Surrogate-model predictions

Cmcm TaB(010) on P6/mmm HfB2(0001)
functional: estimated r2SCAN+rVV10
work of separation per unit area: 5.89 J m-2

Pm-3m SrMg(100) on top of Pm-3m PaIr₃(100)
functional: estimated r2SCAN+rVV10
work of separation per unit area: 3.88 J m-2

I4/mcm TiSb₂(101) on top of Pm-3m LaMg(110)
functional: estimated r2SCAN+rVV10
work of separation per unit area: 2 J m-2

P-3m1 Sc₂C(01-11) on top of P6₃/mcm Y₅Si₃(10-10)
functional: estimated r2SCAN+rVV10
work of separation per unit area: 2.11 J m-2

Al(001) bonded to BeO(11−20)
functional: estimated r2SCAN+rVV10
remark: this method failed a lab check: a work of adhesion's change between two substrates
interface separation energy: 0.43 J m-2

P-3m1 Ni2In3(0001) on P4/mmm TiAl(101)
functional: estimated r2SCAN+rVV10
work of separation per unit area: 2.4 J m-2

P63/mmc Lu(0001) on Pnma BaI2(001)
functional: estimated r2SCAN+rVV10
remark: this method failed a lab check: work of separation
work of separation per unit area: 0.88 J m-2

Cmcm BaZnOS(110) on top of Pnma LaYO₃(110)
functional: estimated r2SCAN+rVV10
work of separation per unit area: 1.52 J m-2

I4/m Ti5Se4(110) on P42/mnm GeO2(110)
functional: estimated r2SCAN+rVV10
remark: this method failed a lab check: work of separation
work of separation per unit area: 1.1 J m-2

I4/mcm W₅Si₃(100) on top of R-3m B(01-12)
functional: estimated r2SCAN+rVV10
remark: this method failed a lab check: work of separation
work of separation per unit area: 3.34 J m-2

La(111) on CaMoO4(001) (scheelite structure)
functional: estimated r2SCAN+rVV10
remark: this method failed a lab check: a work of adhesion's change between two substrates
interface separation energy: 1.86 J m-2

Ibam V₆Si₅(011) on top of P4/mbm Nb₃B₂(100)
functional: estimated r2SCAN+rVV10
work of separation per unit area: 4.17 J m-2

I4/mcm Zr₂Ni(211) on top of Pm-3m ZrIr₃(100)
functional: estimated r2SCAN+rVV10
work of separation per unit area: 5.78 J m-2

R-3m PtCoO₂(0001) on top of I4/m Zr₅Te₄(110)
functional: estimated r2SCAN+rVV10
work of separation per unit area: 3.47 J m-2

Fm-3m Pt(100) on top of P6₃/mmc Nb₂AlC(10-10)
functional: estimated r2SCAN+rVV10
work of separation per unit area: 4.32 J m-2

Pm-3m LaPd₃(111) on top of Pnma PtGe(011)
functional: estimated r2SCAN+rVV10
work of separation per unit area: 2.41 J m-2

P-6m2 TaN(11-20) on top of P-4m2 HgCdTe₂(100) [zincblende (110)]
functional: estimated r2SCAN+rVV10
remark: this method failed a lab check: work of separation
work of separation per unit area: 1.76 J m-2

Pnma PtSi(100) on P-3m1 TiSe2(0001)
functional: estimated r2SCAN+rVV10
work of separation per unit area: 0.86 J m-2

P-3m1 Ta₂C(0001) on top of Pm-3m ScRh₃(111)
functional: estimated r2SCAN+rVV10
work of separation per unit area: 5.34 J m-2

TiAl(101) bonded to MoN(0001)
functional: estimated r2SCAN+rVV10
remark: this method has passed no lab check, and failed one on pairs that react
interface separation energy: 5.2 J m-2

P6₃mc MoN(11-20) on top of Pnma Ni₂Ge(001)
functional: estimated r2SCAN+rVV10
work of separation per unit area: 3.7 J m-2

Pbcn FeAl3Si2(001) on P4/mmm TaRu(101)
functional: estimated r2SCAN+rVV10
work of separation per unit area: 3.83 J m-2

I4/mmm ZrH2(112) on I4/mcm Mo5Si3(100)
functional: estimated r2SCAN+rVV10
work of separation per unit area: 3.17 J m-2

P2₁2₁2₁ BeO₂H₂(001) on top of F-43m ZnTe(110)
functional: estimated r2SCAN+rVV10
work of separation per unit area: 0.44 J m-2